Surrogate-model predictions

Compound & Functional & Work of separation [J/m²] \\
\hline
trigonal Ni2In3 (10-10) grown on L12 Ni3Si (110) & surrogate r2SCAN+rVV10 & 3.34 \\
F-43m ZnTe(110) on R-3m NaRhO2(10-14) & surrogate r2SCAN+rVV10 & 1 \\